Neural-network predictions for real and hypothetical materials

Y6Mg3Ir3Pt2 (I-4m2) was studied in ML-r2SCAN, where its states at Fermi level with spin-orbit coupling equals 0.503 per eV per atom.

the rhenium(0001)–Sr-terminated strontium zirconate (101) interface was studied in ML-r²SCAN+rVV10 (remark: this method failed a lab check), where its contact angle equals 132 degrees.